These calculated values have been blurred a little, so none is exact

We ran approximate hybrid DFT (HSE06) on C on Si's site next to interstitial H in 3C-SiC (space group F-43m) and found that its charge-state transition level (+/0) referenced to the VBM is 1.86 eV.
When a substitutional Se atom paired with a substitutional Al atom in silicon is calculated with approximate hybrid DFT (HSE06), the pairing energy for Al_Si⁻ + Se_Si⁺ ⇌ (Al_Si-Se_Si)⁰ (> 0 is attractive) is 1.05 eV.
We ran approximate hybrid DFT (HSE06) on S on O's site next to Si on Hf's site in monoclinic HfO2 (space group P21/c) (remark: the host may rearrange around S_O–Si_Hf(+8); S_O–Si_Hf(+8) may not be converged; S_O–Si_Hf(+4) has rearranged away from the named sites; a level of S_O–Si_Hf may be missing) and found that its charge-state transition level (8+/4+) referenced to the VBM is 0.65 eV.
We ran approximate DFT (r2SCAN) on vanadium hopping between interstitial positions in bulk 2H-tungsten diselenide (2+ charge state, unpaired electrons: 3) (remark: r2SCAN's barrier changed by -0.15 eV from the smaller supercell to the larger, so it may not be converged in the cell's size; In r2SCAN, at the lowest form or the saddle, the supercell's whole layers have slid past each other by 0.3 Å, which one atom in a real crystal can't cause, so the real barrier may differ) and found that its E_mig within the (0 0 1) plane is 1.08 eV.
When Sc incorporated on the Hf sublattice paired with Ga incorporated on the Hf sublattice in HZO (space group Pc) (ordered alloy) is calculated with approximate hybrid DFT (HSE06) (remark: Ga_Hf–Sc_Hf(-4) can rearrange into a lower defect; some electrons of Ga_Hf–Sc_Hf(-4) may be the host's own; the host may rearrange around Ga_Hf–Sc_Hf(-4); some electrons of Ga_Hf(-3) may be the host's own; the host may rearrange around Ga_Hf(-3)), the pairing energy for Ga_Hf³⁻ + Sc_Hf⁻ ⇌ (Ga_Hf-Sc_Hf)⁴⁻ (> 0 is attractive) is -0.01 eV.
We ran approximate hybrid DFT (HSE06) on Zr on In's site next to a vacancy of In in bixbyite In2O3 (space group Ia-3) and found that its pairing energy for Fermi energy at the conduction band edge (> 0 is attractive) is 1.48 eV.
We ran approximate hybrid DFT (HSE06) on Hf incorporated on the Si sublattice paired with C incorporated on the Si sublattice in beta-silicon nitride and found that its pairing energy for neutral pair from neutral constituents (> 0 is attractive) is 0.17 eV.
We ran approximate hybrid DFT (HSE06) on B incorporated on the Be sublattice paired with B incorporated on the Be sublattice in α-beryllium oxide (remark: B_Be–B_Be(-6) has rearranged away from the named sites; some electrons of B_Be–B_Be(-6) may be the host's own; B_Be–B_Be(-6) may not be converged) and found that its pairing energy for B_Be³⁻ + B_Be³⁻ ⇌ (B_Be-B_Be)⁶⁻ (> 0 is attractive) is 1.43 eV.
When Y incorporated on the Ge sublattice in quartz-type germania is calculated with approximate hybrid DFT (HSE06) (remark: Y_Ge can rearrange into a lower defect; the host may rearrange around Y_Ge(+1)), the charge-state transition level (+/0) referenced to the VBM is 0.62 eV.
We ran approximate hybrid DFT (HSE06) on F on O's site next to Zr on Y's site in cubic Y2O3 (space group Ia-3) and found that its pairing energy for F_O⁺ + Zr_Y⁺ ⇌ (F_O-Zr_Y)²⁺ (> 0 is attractive) is -0.21 eV.
We ran approximate hybrid DFT (HSE06) on Mg incorporated on the Ga sublattice paired with Li incorporated on the Ga sublattice in gallium nitride (remark: the host may rearrange around Li_Ga–Mg_Ga(+1)) and found that its pairing energy for Li_Ga⁺ + Mg_Ga⁰ ⇌ (Li_Ga-Mg_Ga)⁺ (> 0 is attractive) is 0.81 eV.
We ran approximate hybrid DFT (HSE06) on Sb incorporated on the Si sublattice paired with B incorporated on the Ge sublattice in zinc blende GeSi (ordered alloy) and found that its pairing energy for Fermi energy at the conduction band edge (> 0 is attractive) is 0.28 eV.
When F incorporated on the O sublattice paired with F incorporated on the O sublattice in zircon-type hafnium silicate is calculated with approximate hybrid DFT (HSE06) (remark: F_O–F_O(0) has rearranged away from the named sites; the host may rearrange around F_O–F_O(0); the host may rearrange around F_O–F_O(-2)), the charge-state transition level (0/2-) referenced to the VBM is 5.95 eV.
When Na on Cu's site next to a vacancy of Cu in Cu2O (space group Pn-3m) is calculated with approximate hybrid DFT (HSE06), the pairing energy for Fermi energy at the conduction band edge (> 0 is attractive) is 0.93 eV.
We ran approximate hybrid DFT (HSE06) on Hf on Al's site next to Si on Al's site in θ-Al2O3 (space group C2/m) and found that its pairing energy for Hf_Al⁻ + Si_Al⁺ ⇌ (Hf_Al-Si_Al)⁰ (> 0 is attractive) is 1.44 eV.
When the O vacancy paired with P incorporated on the Si sublattice in zircon (ZrSiO4) is calculated with approximate hybrid DFT (HSE06), the charge-state transition level (3+/+) referenced to the VBM is 2.4 eV.
We ran approximate hybrid DFT (HSE06) on Cl on O's site next to Sr on Zr's site in monoclinic ZrO2 (space group P21/c) (remark: the host may rearrange around Cl_O(+3); the host may rearrange around Sr_Zr(0)) and found that its pairing energy for Cl_O³⁺ + Sr_Zr⁰ + h⁺ ⇌ (Cl_O-Sr_Zr)⁴⁺ (> 0 is attractive) is 1.32 eV.
When the Al vacancy paired with Sc incorporated on the Al sublattice in aluminum nitride is calculated with approximate hybrid DFT (HSE06) (remark: Sc_Al–v_Al can rearrange into a lower defect; v_Al can rearrange into a lower defect), the pairing energy for Sc_Al⁰ + V_Al²⁻ ⇌ (Sc_Al-V_Al)²⁻ (> 0 is attractive) is 0.41 eV.
When Zn incorporated on the Ga sublattice paired with Si incorporated on the Ga sublattice in beta-gallium(III) oxide (space group C2/m) is calculated with approximate hybrid DFT (HSE06), the pairing energy for Si_Ga⁺ + Zn_Ga⁻ ⇌ (Si_Ga-Zn_Ga)⁰ (> 0 is attractive) is 1.14 eV.